Estimates, from a fitted model

# ML-estimated linear thermal expansion coefficient [10⁻⁶/K]; ML-estimated room-temperature thermal conductivity [W/(cm K)]; ML-estimated formation enthalpy [eV per atom]; ML-estimated average volume per atom [Å³]
CuPdS₂ is 7.5, 0.051, -0.33, 17.6
Sr₅Si₂P₃N₉ is 9.1, 0.0394, -1.26, 13.6
Au₀.₉₆Pd₀.₀₄ (Fm3̄m, no. 225) is 14.6, 2.25, 0.00, 16.9
CaC3Ti3.91Cs0.09O12 is 9.3, 0.0228, -2.60, 11.6
MgGe₂O₅ is 7.7, 0.073, -2.30, 10.5
Tl2B5F21 is 27.9, 0.0192, -2.74, 13.1
Re₂WO₆ (P4₂/mnm, no. 136) is 5.3, 0.092, -1.72, 11.1
Hf2CuC is 7.7, 0.207, -0.64, 15.2
Ti2CSe is 10.5, 0.212, -1.21, 13.4
Nb₃Ga₂Rh₃Se₁₄S is 11.1, 0.0203, -0.73, 21
Ce₂Nb₂O₉ is 6.8, 0.0350, -3.31, 13.1
RbRh₂S₄ is 14.1, 0.0343, -0.75, 21
Pt₀.₁₂Re₀.₈₈ is 5.8, 0.382, -0.15, 14.7
IrCo₆Ge₆ is 12.2, 0.082, -0.23, 13.1
Zn₂Os₂O₇ is 4.8, 0.058, -1.34, 10.9
Be₂SiSe₄ is 10.0, 0.065, -0.80, 20
Li₂C₀.₇₅Sn₀.₂₅O₃ is 22.3, 0.0202, -2.10, 9.7
KHo(WO₄)₂ is 10.3, 0.0289, -2.72, 13.1
Ba₂Ce₀.₉₆Pr₀.₀₄NbO₆ is 8.3, 0.0167, -3.37, 15.8
NdIn0.03Ni0.97O3 is 12.5, 0.0296, -2.48, 11.1
CeF₆Mn is 14.3, 0.0179, -3.62, 13.5
Hf₀.₆₄Ta₀.₃₆C₀.₉₄ is 7.1, 0.327, -1.03, 12.0
Sr2Ca3H6O8 is 13.4, 0.060, -2.27, 12.1
Ge3(GdO3)4 is 6.8, 0.0288, -3.02, 13.4